Estimates for ideal, clean interfaces

R-3m LaCuO2(01-12) on Pnma MgB4(101)
functional: estimated r2SCAN+rVV10
work of separation: 1.6 J/m²

monoclinic MoO₂(010)/Fe(100) stack
functional: estimated r2SCAN+rVV10
work of separation: 2.2 J/m²

Fd-3m ZrMo2(111) on P63mc GaN(10-10)
functional: estimated r2SCAN+rVV10
remark: this method failed a lab check: work of separation
work of separation: 3.2 J/m²

V(100)/HfB₁₂(110) stack
functional: estimated r2SCAN+rVV10
work of separation: 6.9 J/m²

LuMg(111)/ZnV₂O₆(10-1) stack
functional: estimated r2SCAN+rVV10
remark: this method failed a lab check: work of separation
work of separation: 4.1 J/m²

P4/nmm Bi2OS2(001) on P-42m AgIn5Se8(001)
functional: estimated r2SCAN+rVV10
work of separation: 0.4 J/m²

Na(100)/ZnSnP₂(110) stack
functional: estimated r2SCAN+rVV10
remark: this method failed a lab check: work of separation
work of separation: 1.3 J/m²

Mg₂Sn(111)/As₂S₃(010) stack
functional: estimated r2SCAN+rVV10
work of separation: 0.6 J/m²

P63/mmc Ti3SiC2(0001) on F-43m BP(111)A
functional: estimated r2SCAN+rVV10
remark: this method failed a lab check: work of separation
work of separation: 4.8 J/m²

Nb(110) bonded to BeAl₂O₄(101) (olivine type)
functional: estimated r2SCAN+rVV10
remark: this method failed a lab check: a work of adhesion's change between two substrates
work of separation: 2.1 J/m²

Im-3m Cr(110) on Pnma BaBr2(001)
functional: estimated r2SCAN+rVV10
remark: this method failed a lab check: work of separation
work of separation: 0.8 J/m²

Nb₂₁S₈(100)/CdCl₂(0001) stack
functional: estimated r2SCAN+rVV10
remark: this method failed a lab check: work of separation
work of separation: 0.5 J/m²

Ti(0001)/ZrGe₂(010) stack
functional: estimated r2SCAN+rVV10
work of separation: 4.5 J/m²

YAlO₃(001)/MgTe₂(100) stack
functional: estimated r2SCAN+rVV10
work of separation: 0.5 J/m²

NdGa₂(10-12)/ScS(100) stack
functional: estimated r2SCAN+rVV10
work of separation: 1.2 J/m²

I4/mcm Pt3Ge(101) on F-43m ZnS(110)
functional: estimated r2SCAN+rVV10
remark: this method failed a lab check: work of separation
work of separation: 1.1 J/m²

Ta₂Si(211)/HfTe₅(010) stack
functional: estimated r2SCAN+rVV10
work of separation: 1.2 J/m²

Au(111) bonded to YB₂(10−11) (aluminium diboride type)
functional: estimated r2SCAN+rVV10
remark: this method has passed no lab check, and failed one on pairs that react
work of separation: 2.6 J/m²

P21/c La2SiO5(100) on Pnma GdAlO3(001)
functional: estimated r2SCAN+rVV10
work of separation: 1.4 J/m²

R-3m CuAlO2(01-12) on P63/mmc BN(0001)
functional: estimated r2SCAN+rVV10
work of separation: 0.4 J/m²

Fe₃Al₂Si₄(001)/TiIr₃(110) stack
functional: estimated r2SCAN+rVV10
work of separation: 5.3 J/m²

InBi(001)/Gd₂Ti₂O₇(100) stack
functional: estimated r2SCAN+rVV10
remark: this method failed a lab check: work of separation
work of separation: 0.5 J/m²

P63/mmc Hf(0001) on Pmmn TaNi3(001)
functional: estimated r2SCAN+rVV10
work of separation: 4.8 J/m²

Al(111) on V-ended V2AlC(0001) (211 MAX structure)
functional: estimated r2SCAN+rVV10
remark: this method has passed no lab check, and failed one on pairs that react
work of separation: 4.4 J/m²